Estimated by a model fitted to DFT

{"compound": "Ir(111) bonded to ZnWO4(010)", "method": "ML-estimated r²SCAN+rVV10", "remark": "this method failed a lab check: a work of adhesion's change between two substrates", "ideal work of separation (W_sep) [J m⁻²]": 1.03}
{"compound": "orthorhombic GeAsSe(001)/cubic KBr(100) interface", "method": "ML-estimated r²SCAN+rVV10", "separation work [J m⁻²]": 0.21}